A fitted model's guesses for materials that may not exist.

## Al₃Ga₃Tl₂Te₁₀ (space group R32)
ML-r²SCAN results
bulk modulus K: 19.7 GPa

## Nb₃BiS₉ (space group P2₁/m)
ML-r²SCAN results
bulk modulus K: 34.9 GPa

## Ga₂Pt₇Ca₃ (space group R3̄m)
ML-r²SCAN results
bulk modulus K: 142 GPa

## Al₃RhSc₄ (space group Pmmm)
ML-r²SCAN results
bulk modulus K: 93 GPa